Estimated by a model fitted to DFT

## ordered Si0.5Ge0.5 (No. 216), diffusion of interstitial Cd, ordered zinc-blende, q=+2
surrogate r²SCAN results
migration barrier: 0.58 eV

## monoclinic ZrO2 (P21/c), F on O's site next to Si on O's site
estimated HSE results
remark: shallow levels aren't counted
transition level above valence band (+5/+3): 2.69 eV

## anatase titanium dioxide (No. 141), Te–Ca defect pair (Te_O–Ca_Ti)
estimated HSE results
binding energy (positive if they attract) (Ca_Ti(-2) + Te_O(+4) → Ca_Ti–Te_O(+2)): 1.36 eV

## bixbyite indium oxide, vacancy–Cu defect pair (Va_O–Cu_In)
ML-predicted HSE results
binding energy (positive if they attract) (Fermi level at mid-gap): 1.93 eV

## 4H-silicon carbide, Pt–C defect pair (Pt_C–C_Si)
estimated HSE results
binding energy (positive if they attract) (C_Si(0) + Pt_C(+2) → C_Si–Pt_C(+2)): 2.37 eV

## monoclinic hafnium oxide (No. 14), Li–Si defect pair (Li_i–Si_O)
ML-predicted HSE results
binding energy (positive if they attract) (Si_O(+6) + Li_i(+1) → Si_O–Li_i(+7)): -0.93 eV

## rutile tin dioxide (No. 136), Be–vacancy defect pair (Be_i–Va_Sn)
ML-predicted HSE results
binding energy (positive if they attract) (Fermi level at the conduction band's bottom): 5.41 eV

## β-Ga2O3 (C2/m), C on O's site next to interstitial N
surrogate HSE results
binding energy (positive if they attract) (between neutral defects): 1.67 eV

## HfSiO4 (hafnium silicate) (No. 141), Mn–Be defect pair (Mn_Si–Be_Hf)
ML-HSE results
binding energy (positive if they attract) (Fermi level at the valence band's top): 0.08 eV

## zinc-blende GaAs (F-43m), B on Ga's site next to Y on Ga's site
ML-HSE results
binding energy (positive if they attract) (Fermi level at mid-gap): 0.18 eV

## zinc telluride (F-43m), substitutional Nb impurity at the Zn site neighboring a substitutional K impurity at the Zn site
ML-HSE results
binding energy (positive if they attract) (K_Zn(-1) + Nb_Zn(+1) → K_Zn–Nb_Zn(0)): 0.4 eV

## hexagonal gallium nitride, N–Cl defect pair (N_i–Cl_N)
ML-predicted HSE results
remark: shallow levels aren't counted
transition level above valence band (+3/+1): 0.26 eV

## cubic ceria, F incorporated on the O sublattice next to Ge incorporated on the Ce sublattice
ML-predicted HSE results
remark: shallow levels aren't counted
transition level below conduction band (+1/-1): 0.57 eV

## Al2O3 (alumina) (No. 12), diffusion of interstitial Sr, θ-phase, q=+2
ML-estimated HSE results
migration barrier: 1.13 eV

## α-quartz GeO2 (P3121), O on Ge's site next to S on O's site
ML-predicted HSE results
binding energy (positive if they attract) (O_Ge(+1) + S_O(+2) → O_Ge–S_O(+3)): 2.12 eV

## wurtzite beryllium oxide (No. 186), vacancy–Sc defect pair (Va_O–Sc_Be)
surrogate HSE results
remark: shallow levels aren't counted
transition level above valence band (-2/-3): 8.3 eV

## 2H-tungsten disulfide, Be–Li defect pair (Be_i–Li_W)
ML-predicted HSE results
remark: shallow levels aren't counted
transition level above valence band (0/-1): 0.39 eV

## CaF2 (Fm-3m), Ga on Ca's site next to Zr on Ca's site
surrogate HSE results
binding energy (positive if they attract) (Fermi level at mid-gap): -0.31 eV

## ordered Hf0.5Zr0.5O2 (No. 7), Cd–Be defect pair (Cd_Hf–Be_Zr), an ordered alloy
estimated HSE results
remark: shallow levels aren't counted
transition level below conduction band (+1/0): 4.89 eV

## rock-salt magnesium oxide, Ba–Ba defect pair (Ba_Mg–Ba_Mg)
ML-estimated HSE results
binding energy (positive if they attract) (Fermi level at mid-gap): 0.15 eV

## cubic diamond (carbon), Zr–S defect pair (Zr_C–S_C)
estimated HSE results
remark: shallow levels aren't counted
transition level above valence band (-1/-2): 5.28 eV

## alpha-quartz silica (No. 154), Sn–Be defect pair (Sn_Si–Be_Si)
estimated HSE results
remark: shallow levels aren't counted
transition level above valence band (+1/0): 0.2 eV

## cubic yttrium oxide, H–H defect pair (H_i–H_i)
surrogate HSE results
binding energy (positive if they attract) (between neutral defects): 4.28 eV

## beta-silicon nitride, vacancy–B defect pair (Va_Si–B_Si)
estimated HSE results
binding energy (positive if they attract) (between neutral defects): 1.29 eV